Machine-learning estimates, not calculations

alpha-Al2O3 in R-3c, complex of Li replacing an Al atom and a K atom at an interstitial site by ML-estimated HSE06 (remark: shallow levels aren't counted) => thermodynamic +2/+1 level above the valence band 0.34 eV
monoclinic HfO2, 1NN complex of the N interstitial with Fe occupying one Hf site by surrogate HSE06 (remark: shallow levels aren't counted) => +3/+2 charge-state transition energy above the VBM 0.66 eV